Estimated by a model fitted to DFT

formula; system; functional; remark; result
sapphire (aluminum oxide); vanadium interstitial defect next to a N interstitial defect; ML-estimated HSE06; shallow levels aren't counted; transition level below conduction band (+5/+4) 7.78 eV
bixbyite In2O3; Fe_i defect in the first coordination shell of substitutional Be on the In site; surrogate HSE06; shallow levels aren't counted; ε(+1/0) measured down from the conduction band edge 0.06 eV